Surrogate-model predictions

Task: estimate the ML-r²SCAN+rVV10 result for AlSb(110) [F$\bar{4}$3m] on InAs(100) [F$\bar{4}$3m].
Answer: work of separation 0.89 J/m²

Q: What does ML-r²SCAN+rVV10 give for SrTl(111) [Pm$\bar{3}$m] on NbB$_{2}$(0001) [P6/mmm]?
A: The work of separation is 2.51 J/m².